This document contains no calculations or measurements, only machine-learned estimates of what each named method would give. Some random noise has been added.

The binding energy of the complex for neutral defects (positive means attraction) for a Na–Al defect pair (Na_La–Al_i) in hexagonal La2O3 (P-3m1), according to ML-estimated DFT-HSE06, is 6.4 eV.
Using ML-estimated r2SCAN+rVV10, we find that the impurity-modified work of separation for Na (110) in contact with B-terminated TiB2 (0001) across an interface containing 2.8 F atoms per square nanometre (remark: this method has passed no lab check, and failed one on pairs that react) is about 2.15 J/m^2.
For reference, the ML-estimated DFT-HSE06 pairing energy for neutral defects (energy released on pairing) for an interstitial O atom adjacent to a Ga vacancy (O_i–V_Ga) in zinc-blende GaSb (#216) is about 0.6 eV.
In this work, the relaxed separation energy per unit area for the TiN (001)/WB (112) junction incorporating S at 10.4 atoms per nm² (remark: not checked against measurements) at the ML-estimated DFT-r2SCAN level is 0.44 J/m^2.
